{"compound": "amorphous Si32Fe30Y25Ba13 oxide", "method": "ML-DFT (r2SCAN)", "remark": "a learned potential made the glass", "static dielectric constant": 12}
{"compound": "non-crystalline silver-tellurium-selenium (22 at.% Ag, 38 at.% Te and 40 at.% Se)", "method": "ML-DFT (r2SCAN)", "remark": "a learned potential made the glass", "static dielectric constant": 31}
{"compound": "amorphous Mo61Ta39 oxynitride with 16% N", "method": "ML-DFT (r2SCAN)", "remark": "a learned potential made the glass", "static dielectric constant": 19}
{"compound": "amorphous Zn50Te46La4 oxide", "method": "ML-DFT (r2SCAN)", "remark": "a learned potential made the glass", "static dielectric constant": 16}
{"compound": "non-crystalline Zr20.7Mg8.7Ti6.9O63.8", "method": "ML-DFT (r2SCAN)", "remark": "a learned potential made the glass", "static dielectric constant": 22}
{"compound": "non-crystalline germanium-tellurium-sulfur (14 at.% Ge, 17 at.% Te and 69 at.% S)", "method": "ML-DFT (r2SCAN)", "remark": "a learned potential made the glass", "static dielectric constant": 9}
{"compound": "amorphous Nb51Mg32Ge17 oxide", "method": "ML-DFT (r2SCAN)", "remark": "a learned potential made the glass", "static dielectric constant": 16}
{"compound": "non-crystalline SiC0.923 (ρ = 2.481 g/cm³)", "method": "ML-DFT (r2SCAN)", "remark": "a learned potential made the glass", "static dielectric constant": 13}
{"compound": "amorphous Ge3Se83Te14", "method": "ML-DFT (r2SCAN)", "remark": "a learned potential made the glass", "static dielectric constant": 12}
{"compound": "non-crystalline Al37.1Hf6.5O31.6N24.8", "method": "ML-DFT (r2SCAN)", "remark": "a learned potential made the glass", "static dielectric constant": 11}
{"compound": "non-crystalline Zr20Sr16.6Ta1.9O61.5", "method": "ML-DFT (r2SCAN)", "remark": "a learned potential made the glass", "static dielectric constant": 18}
{"compound": "amorphous Pt85Na15 oxide", "method": "ML-DFT (r2SCAN)", "remark": "a learned potential made the glass", "static dielectric constant": 12}
{"compound": "non-crystalline Zn33.6In5.5Ge3.6Sn2.7O54.5", "method": "ML-DFT (r2SCAN)", "remark": "a learned potential made the glass", "static dielectric constant": 13}
{"compound": "non-crystalline Zn29.3Al11.7Sn4.1O55", "method": "ML-DFT (r2SCAN)", "remark": "a learned potential made the glass", "static dielectric constant": 12}
{"compound": "non-crystalline sodium-nitrogen-oxygen (52 at.% Na, 41 at.% N and 7 at.% O, ρ = 3.077 g/cm³)", "method": "ML-DFT (r2SCAN)", "remark": "a learned potential made the glass", "static dielectric constant": 13}
{"compound": "non-crystalline Sn14.8Al11.3Zn8.9In3.9O61.2", "method": "ML-DFT (r2SCAN)", "remark": "a learned potential made the glass", "static dielectric constant": 13}
{"compound": "amorphous Ge39Sn13Te25S23", "method": "ML-DFT (r2SCAN)", "remark": "a learned potential made the glass", "static dielectric constant": 32}
{"compound": "amorphous Zn53Si22In14Sn11 oxide", "method": "ML-DFT (r2SCAN)", "remark": "a learned potential made the glass", "static dielectric constant": 11}
{"compound": "amorphous Al41Hf39Si20 oxynitride with 46% N", "method": "ML-DFT (r2SCAN)", "remark": "a learned potential made the glass", "static dielectric constant": 14}
{"compound": "non-crystalline tin-nitrogen-hydrogen (29 at.% Sn, 38 at.% N and 33 at.% H, ρ = 2.561 g/cm³)", "method": "ML-DFT (r2SCAN)", "remark": "a learned potential made the glass", "static dielectric constant": 15}
{"compound": "non-crystalline Zr/Bi-doped HfO2 (16 cation % Zr and 5 cation % Bi)", "method": "ML-DFT (r2SCAN)", "remark": "a learned potential made the glass", "static dielectric constant": 21}
{"compound": "non-crystalline Si29.6Zr4.4O62N4", "method": "ML-DFT (r2SCAN)", "remark": "a learned potential made the glass", "static dielectric constant": 5.1}
{"compound": "non-crystalline Ca-doped ZrO2 (21 cation % Ca)", "method": "ML-DFT (r2SCAN)", "remark": "a learned potential made the glass", "static dielectric constant": 21}
{"compound": "non-crystalline Zr21.6Si11.3B3.7O47.6N15.9", "method": "ML-DFT (r2SCAN)", "remark": "a learned potential made the glass", "static dielectric constant": 16}
{"compound": "amorphous Si61Ti39 oxide", "method": "ML-DFT (r2SCAN)", "remark": "a learned potential made the glass", "static dielectric constant": 7.4}
{"compound": "amorphous Ag60Al30B10 oxynitride with 43% N", "method": "ML-DFT (r2SCAN)", "remark": "a learned potential made the glass", "static dielectric constant": 14}
{"compound": "non-crystalline Te21.2Mg5.9Zn5.6Ge4.5O62.8", "method": "ML-DFT (r2SCAN)", "remark": "a learned potential made the glass", "static dielectric constant": 15}
{"compound": "non-crystalline Lu25Zr17.3O28.8N28.8", "method": "ML-DFT (r2SCAN)", "remark": "a learned potential made the glass", "static dielectric constant": 23}
{"compound": "amorphous B38Al32Nb30 oxide", "method": "ML-DFT (r2SCAN)", "remark": "a learned potential made the glass", "static dielectric constant": 9}
{"compound": "amorphous Al43B31Si18Ba8 oxynitride with 41% N", "method": "ML-DFT (r2SCAN)", "remark": "a learned potential made the glass", "static dielectric constant": 8}
{"compound": "non-crystalline Al15.7Si13.4B8.2O62.7", "method": "ML-DFT (r2SCAN)", "remark": "a learned potential made the glass", "static dielectric constant": 5.2}
{"compound": "non-crystalline Zn21Hf19.4O59.7", "method": "ML-DFT (r2SCAN)", "remark": "a learned potential made the glass", "static dielectric constant": 17}